Approximate values from a learned model for real and hypothetical materials (not first-principles results)

CdGe$_2$Li$_4$S$_7$ in Cm, No. 8 / ML-DFT-r2SCAN / bulk modulus 36.2 GPa
AsC$_5$SbTa$_6$ in P-3m1, No. 164 / ML-r2SCAN+rVV10 / bulk modulus 182 GPa
Al$_2$MgRu$_2$ in P4/mbm, No. 127 / ML-DFT-r2SCAN / bulk modulus 162 GPa
NiPd4Cu5 in P4/mmm / ML-DFT-r2SCAN / bulk modulus 177 GPa
NbRuRhGe in I-4m2 / ML-DFT-r2SCAN / bulk modulus 243 GPa
Ca$_2$CuNi$_3$Si$_2$ in P-31m, No. 162 / ML-DFT-r2SCAN / bulk modulus 87 GPa
In8NiSn3Ge12As4Pd4 in P3m1 / ML-r2SCAN+rVV10 / bulk modulus 74 GPa
LiNaPdSe$_2$ in Cmc2$_1$, No. 36 / ML-r2SCAN+rVV10 / bulk modulus 39.9 GPa
MgNb$_2$Si$_2$ in P4/mbm, No. 127 / ML-DFT-r2SCAN / bulk modulus 156 GPa
CuPt$_2$Sn$_4$ in R-3m, No. 166 / ML-DFT-r2SCAN / bulk modulus 103 GPa
InNb$_6$Te$_8$ in P-3, No. 147 / ML-DFT-r2SCAN / bulk modulus 70 GPa
BeGaLaSr in P4/n, No. 85 / ML-r2SCAN+rVV10 / bulk modulus 33.3 GPa
AlCo$_4$Ga in P-3m1, No. 164 / ML-DFT-r2SCAN / bulk modulus 181 GPa
Cd$_2$In$_2$O$_5$ in P-3m1, No. 164 / ML-DFT-r2SCAN / bulk modulus 127 GPa
CaLa2O4 in Fd-3m / ML-r2SCAN+U / bulk modulus 98 GPa
Cu$_2$MgO$_4$ in I4$_1$/amd, No. 141 / ML-DFT-r2SCAN / bulk modulus 85 GPa
Ni5(VO4)4 in P-1 / ML-DFT-r2SCAN / bulk modulus 115 GPa
Nd5NiS4 in C2/m / ML-DFT-r2SCAN / bulk modulus 79 GPa
NbO$_6$TmZn$_2$ in Fm-3m, No. 225 / ML-DFT-r2SCAN / bulk modulus 189 GPa
InO$_3$V in Pnma, No. 62 / ML-r2SCAN+U / bulk modulus 208 GPa
NSb$_3$Sc$_4$ in P-43m, No. 215 / ML-DFT-r2SCAN / bulk modulus 72 GPa
Sr6Y2Ga4O15 in C2 / ML-DFT-r2SCAN / bulk modulus 96 GPa
Sr3N2 in Pnma / ML-DFT-r2SCAN / bulk modulus 57 GPa
Al$_3$Cu$_2$NiSc$_2$Ti in Amm2, No. 38 / ML-DFT-r2SCAN / bulk modulus 117 GPa